Approximate values: calculated results with some random noise added.

If you need the migration barrier (along [0 0 1]) for F interstitial migration in rutile GeO2 (P4_2/mnm, #136, -1 charge state), approximate DFT (r2SCAN) gives about 0.42 eV.
At the approximate hybrid DFT (HSE06) level, the metastable transition level above valence band (+1/0) for H in an interstitial position adjacent to a S-for-P substitution in zinc-blende GaP (F-43m, #216) is 0.5 eV.
We consider HfOs/AlN(000-1) (remark: this method failed its lab check), for which the approximate r2SCAN with HSE06 band edges hole barrier is about 3.13 eV.
Next is B on C's site next to Sc on Si's site in 4H-SiC (P63mc) (remark: B_C–Sc_Si can rearrange into a lower defect), where approximate DFT (r2SCAN) puts the binding energy (positive if they attract) (B_C(-1) + Sc_Si(-1) → B_C–Sc_Si(-2)) at about -1.46 eV.
Here the valence band offset (Si0.5Ge0.5 less Ge) for the interface of Si0.5Ge0.5 on Ge(001) (remark: the alloy is an ordered stand-in) is given by approximate DFT (r2SCAN) as about -0.1 eV.
According to approximate hybrid DFT (HSE06), the binding energy (positive if they attract) (B_Si(0) + Si_Hf(0) → B_Si–Si_Hf(0)) for B on Si's site next to Si on Hf's site in HfSiO4 (I41/amd) equals 1.6 eV.
